Approximate values from a learned model for materials that may not exist.

We ran ML-r²SCAN+rVV10 with HSE06 band edges on the cubic tin telluride (100)/cubic ceria(110) heterojunction and found that its valence-band edge of the film above that of the substrate is 3.00 eV. We ran ML-r²SCAN+rVV10 with HSE06 band edges on the cubic calcium fluoride (111)/orthorhombic antimony selenide (100) heterojunction and found that its valence-band edge of the film above that of the substrate is -4.24 eV. We ran ML-r²SCAN+rVV10 with HSE06 band edges on the tetragonal yttrium orthovanadate (100)/rhombohedral KPrO2(0001) heterojunction (remark: 4f levels left out) and found that its valence-band edge of the film above that of the substrate is -3.59 eV. We ran ML-r²SCAN+rVV10 with HSE06 band edges on P-3m1 CaO2H2(0001) on P63mc GaN(10-10) and found that its valence-band edge of the film above that of the substrate is -2.25 eV. When the tetragonal magnesium tantalate (101)/rhombohedral gallium oxide (01-12) heterojunction is calculated with ML-r²SCAN+rVV10 with HSE06 band edges, the valence-band edge of the film above that of the substrate is 0.42 eV. When the cubic magnesium oxide (100)/tetragonal AlGaAs2(112) [zincblende (110)] heterojunction is calculated with ML-r²SCAN+rVV10 with HSE06 band edges, the valence-band edge of the film above that of the substrate is -2.24 eV. We ran ML-r²SCAN+rVV10 with HSE06 band edges on the rhombohedral thallium bismuth telluride (01-12)/rhombohedral RbHoSe2(10-14) heterojunction (remark: 4f levels left out) and found that its valence-band edge of the film above that of the substrate is 0.63 eV. When Pnma YCuS2(100) on P-1 In4Sn3O12(01-1) is calculated with ML-r²SCAN+rVV10 with HSE06 band edges, the valence-band edge of the film above that of the substrate is 2.62 eV. When the orthorhombic CsS(101)/cubic titanium cobalt antimonide (110) heterojunction is calculated with ML-r²SCAN+rVV10 with HSE06 band edges, the valence-band edge of the film above that of the substrate is -1.42 eV. When the hafnium oxide (010) (Pbca)/rhombohedral calcium cyanamide (01-12) heterojunction is calculated with ML-r²SCAN+rVV10 with HSE06 band edges, the valence-band edge of the film above that of the substrate is -1.59 eV. We ran ML-r²SCAN+rVV10 with HSE06 band edges on the tetragonal barium ditelluride (101)/trigonal MgAl2C2(10-11) heterojunction and found that its valence-band edge of the film above that of the substrate is -0.07 eV. When the cubic strontium telluride (100)/gallium selenide (0001) (P-6m2) heterojunction is calculated with ML-r²SCAN+rVV10 with HSE06 band edges, the valence-band edge of the film above that of the substrate is 0.85 eV. When the cubic rubidium fluoride (100)/tetragonal strontium molybdate (001) heterojunction is calculated with ML-r²SCAN+rVV10 with HSE06 band edges, the valence-band edge of the film above that of the substrate is -1.02 eV. When the tetragonal zinc gallium telluride (100)/cubic gallium arsenide (110) heterojunction is calculated with ML-r²SCAN+rVV10 with HSE06 band edges, the valence-band edge of the film above that of the substrate is -0.38 eV. When the orthorhombic TiP2S6(110)/hexagonal scandium oxysulfide (0001) heterojunction is calculated with ML-r²SCAN+rVV10 with HSE06 band edges, the valence-band edge of the film above that of the substrate is -0.74 eV. We ran ML-r²SCAN+rVV10 with HSE06 band edges on the monoclinic zinc tungstate (010)/tetragonal barium hydride chloride (001) heterojunction and found that its valence-band edge of the film above that of the substrate is -1.67 eV.